Surrogate-model predictions

formula	method	interface separation energy [J m-2]
AuSn(10$\bar{1}$1) deposited on Cu$_3$Al(100)	surrogate r2SCAN+rVV10	2.07